Approximate values: calculated results with some random noise added.

Estimated complex binding energy for E_F at midgap (positive means attraction) for a germanium dopant on an aluminum site complexed with an aluminum monovacancy in wurtzite AlN (No. 186) (remark: v_Al can rearrange into a lower defect) (approximate HSE): about 1.20 eV.
Using approximate r²SCAN, we find that the E_seg (relative to bulk GaN) for Cl_i at the In0.25Ga0.75N/GaN(0001) heterointerface (2.85×10¹⁴ per cm²) is -1.09 eV.
Our approximate HSE estimate of the E_seg (relative to bulk GaAs) for Te in place of As at the interface of Al0.25Ga0.75As on GaAs(001) (1.56×10¹⁴ per cm²) is about 0.0 eV.
Our approximate r²SCAN with HSE06 band edges estimate of the φ_Bp for a WIr3 contact on 3C-SiC (110) (remark: this method failed its lab check) is about 1.3 eV.
We consider a fluorine dopant on an oxygen site complexed with a hafnium dopant on a gallium site in monoclinic Ga2O3, for which the approximate HSE complex binding energy for F_{O}⁺ + Hf_{Ga}⁺ ⇌ (F_{O}–Hf_{Ga})²⁺ (positive means attraction) is -0.44 eV.
The approximate r²SCAN number for the impurity energy in bulk germanium relative to bulk silicon of Ge on (110) Si with P substitution for either Ge or Si at the interface (1.59×10¹⁴ per cm²) is about 0.03 eV.
Q: What is the approximate r²SCAN+rVV10 with HSE06 band edges φ_Bp for 1L platinum disulfide/copper (100) (remark: this method failed a lab check: a barrier's change between two contacts, against spectra)? A: 2.0 eV.
The approximate HSE data give the (-/2-) defect level above the top of the valence band for an oxygen monovacancy complexed with a hydrogen interstitial in tetragonal ZrSiO4 (No. 141) as 5.45 eV.
Approximate LDA (VASP, on a learned potential's structure, mesh ang: 31.5) segregation energy normalised per defect for the Rh Σ11(113) GB with S substituted at its most open site: -0.9 eV.
The approximate r²SCAN value of the Gibbs free energy of grain boundary segregation for the W(Li) alloy at 700 K is -1.0 eV.
Approximate r²SCAN puts the vacancy formation energy (VFE) for diffusion of iridium-site rhenium via iridium vacancies in cubic Ir (No. 225, fcc) at 1.37 eV.
Approximate HSE predicts the (2+/+) defect level below the bottom of the conduction band for a lanthanum dopant on a zirconium site complexed with a nitrogen dopant on an oxygen site in monoclinic ordered Hf0.5Zr0.5O2 (No. 7, an ordered alloy) to be about 3.5 eV.
The complex binding energy for C_{N}⁻ + S_{N}⁺ ⇌ (C_{N}–S_{N})⁰ (positive means attraction) obtained with approximate HSE for a carbon dopant on a nitrogen site complexed with a sulfur dopant on a nitrogen site in zinc-blende BN is about 0.84 eV.
Based on approximate PBE0, the complex binding energy for Ti_{Hf}⁰ + H_{i}⁺ ⇌ (Ti_{Hf}–H_{i})⁺ (positive means attraction) for Ti on Hf's site next to interstitial H in HfO2 (Pca21) is estimated at 0.32 eV.
When C on O's site next to Ca on Zr's site in monoclinic ZrO2 (P21/c) is treated with approximate HSE, the (-/2-) defect level above the top of the valence band is about 3.71 eV.
